# Output of a DFT surrogate for known or invented materials

ML-r²SCAN+rVV10 predicts that BaInCl₃ (space group P2₁/m, #11) has a hole mass of 2.63 m_e.